ML-r2SCAN+rVV10 predicts that Ge4H14F2N2O10P2U2 (space group #2) has an energy of formation of -1.43 eV/atom.
ML-r2SCAN+rVV10 with HSE06 band edges predicts that hexagonal Zn (10-10) deposited on cubic InSb (100) (remark: this method failed a lab check) has an electron barrier of -0.04 eV.
ML-HSE06 gives Si(Ga) in monoclinic Ga2CaO4 (remark: further charges may be stable) a transition level above valence band (+1/0) of 4.98 eV.
ML-r²SCAN gives AlZn2La5 (space group #140) an estimated band gap of 0.00 eV.